Estimated by a model fitted to DFT

Fm-3m Al(110) on Pm-3m MgPd(110) by ML-estimated r²SCAN+rVV10 -> interfacial work of separation 2.3 J m⁻²
P-3m1 Ta2C (0001)/C2/m Pt3Si (110) interface by ML-estimated r²SCAN+rVV10 -> interfacial work of separation 5.6 J m⁻²
Fm-3m Rh (100)/P63/mmc AgAlO2 (10-10) interface by ML-estimated r²SCAN+rVV10 (remark: this method failed a lab check: work of separation) -> interfacial work of separation 1.8 J m⁻²
In (101)/W2B (101) interface by ML-estimated r²SCAN+rVV10 (remark: this method has passed no lab check, and failed one on pairs that react) -> interfacial work of separation 2.8 J m⁻²
I-42d SiO2(101) on P42/mbc SeO2(100) by ML-estimated r²SCAN+rVV10 -> interfacial work of separation 1.3 J m⁻²
C2/m Nb2Se (001)/I4/mmm Ca4Bi2O (001) interface by ML-estimated r²SCAN+rVV10 (remark: this method failed a lab check: work of separation) -> interfacial work of separation 0.7 J m⁻²
P63/mmc Ti2AlC (0001)/R-3m HgIn (01-12) interface by ML-estimated r²SCAN+rVV10 -> interfacial work of separation 3.1 J m⁻²
F-43m InSb(111)A on Fd-3m C(111) by ML-estimated r²SCAN+rVV10 -> interfacial work of separation 3 J m⁻²
Ni(001) on IrO2(101) (rutile structure) by ML-estimated r²SCAN+rVV10 (remark: this method has passed no lab check, and failed one on pairs that react) -> interfacial work of separation 3.5 J m⁻²
R3m NiS (11-20)/P42/mnm V8N (100) interface by ML-estimated r²SCAN+rVV10 -> interfacial work of separation 4.4 J m⁻²
Fm-3m PtIn2(111) on P-3m1 CaMg2N2(0001) by ML-estimated r²SCAN+rVV10 (remark: this method failed a lab check: work of separation) -> interfacial work of separation 1 J m⁻²
P-3m1 SiTe2(10-10) on Fm-3m Cs2TeCl6(110) by ML-estimated r²SCAN+rVV10 (remark: this method failed a lab check: work of separation) -> interfacial work of separation 0.2 J m⁻²